ML estimates for possibly hypothetical materials (not first-principles results)

ML-r²SCAN run on Pd5Pt2Bi (I4/mmm) finished: formation energy from the elements = -0.1 eV per atom
ML-r²SCAN+rVV10 with HSE06 band edges run on R-3c Ni3C(11-23) contact on F-43m AlSb(110) (remark: this method failed a lab check) finished: electron injection barrier = 0.9 eV
ML-r²SCAN+rVV10 run on amorphous 41P2O5·32.4Li2O·17.1Y2O3·9.5SnO2 (remark: a learned potential made the glass) finished: modulus of elasticity = 69 GPa
ML-r²SCAN+rVV10 with HSE06 band edges run on Fm-3m AcH2(110) on F-43m HfPdSn(100) (remark: this method failed a lab check) finished: electron injection barrier = 0.0 eV
ML-r²SCAN run on largely disordered SiMo on an a-SiO2 substrate (remark: a learned potential made the glass; this method failed a lab check) finished: EWF = 4.3 eV
ML-r²SCAN run on AgSr3Ba4 (P4/mmm) finished: estimated Eg = 0.0 eV
ML-r²SCAN run on Ge2As2S7 (P1), Ge_As–As_Ge double antisite, charge: 0 finished: site-exchange energy for two neighboring atoms = 1.3 eV
ML-r²SCAN run on Mg2La4Ba3 (C2/m) finished: estimated Eg = 0.0 eV
ML-r²SCAN+rVV10 run on TeS2(001) surface (C2/m), from the bulk band edges finished: ionisation energy = 5.3 eV
ML-r²SCAN+rVV10 run on Au(111)/spinel-type MgGa2O4(001) stack (remark: this method failed a lab check) finished: work of interfacial separation per unit area = 0.7 J/m²
an ML model of a dielectric-dependent hybrid + spin-orbit coupling run on β-Al0.75Ga1.25O3/β-Al1.25Ga0.75O3 on β-Al0.5Ga1.5O3(001) (remark: this method failed a lab check) finished: barrier height for electrons going from the first layer to the second layer = 0.5 eV
ML-r²SCAN run on Aurivillius-phase Ti5Bi4Ca2O18, at 300 K finished: isotopically pure lattice thermal conductivity = 1.6 W/mK